Estimated by a model fitted to DFT

compound, symmetry, case, method, remark, result
rutile SnO2, -, Zr_Sn-O_i complex, estimated HSE06, shallow levels aren't counted, position of the +1/0 level above the VBM 0.91 eV
"Hf0.5Zr0.5O2 in hafnia's polar orthorhombic form, with Hf and Zr in alternate (001) planes", -, 1NN complex of one C atom in place of a host Zr atom with the Li interstitial, ML-estimated HSE06, shallow levels aren't counted, transition level above valence band (+2/+1) 0.82 eV
wurtzite GaN, -, Ge on the Ga site paired with a Hf_Ga substitution, ML-HSE06, shallow levels aren't counted, ε(+2/0) referenced to the valence band edge 3.19 eV
monoclinic HfO2, -, N interstitial as a nearest neighbour of a vacancy left by a missing O atom, ML-predicted HSE06, shallow levels aren't counted, thermodynamic +3/+1 level above the valence band 1.59 eV
4H-SiC, -, complex of Zn replacing a Si atom and a N atom at an interstitial site, ML-predicted HSE06, shallow levels aren't counted, location of ε(0/-1) above the valence band edge 1.3 eV
fluorite CeO2, -, complex of a C_O substitution and Sr at a Ce site, ML-estimated HSE06, shallow levels aren't counted, ε(0/-2) − E_V 2.75 eV
zinc-blende GaSb, -, single W atom replacing Ga and Sn occupying one Ga site side by side, ML-predicted HSE06, shallow levels aren't counted, +2/+1 charge-state transition energy above the VBM 0.34 eV
wurtzite ZnO, P63mc, nearest-neighbor pair of substitutional zirconium on the zinc sublattice and a zinc atom occupying an oxygen site, ML-predicted HSE06, shallow levels aren't counted, (+6/+4) level measured from the valence band maximum 0.42 eV
zinc-blende ZnS, F-43m, complex formed by a substitutional La impurity at the Zn site and an interstitial vanadium atom, surrogate DFT-HSE06, shallow levels aren't counted, (2+/+) charge transition level above the VBM 2.39 eV
theta-Al2O3, -, Ta_Al-Ta_Al pair, estimated HSE06, shallow levels aren't counted, energy of the -1/-2 transition above the valence band top 6.37 eV
α-quartz SiO2, -, F_O substitution next to P on the O site, ML-predicted HSE06, shallow levels aren't counted, transition level above valence band (+1/0) 2.11 eV
bulk 2H-MoS2, -, Be on Mo's site next to Ti on Mo's site, ML-estimated HSE06, shallow levels aren't counted, transition level above valence band (0/-1) 0.03 eV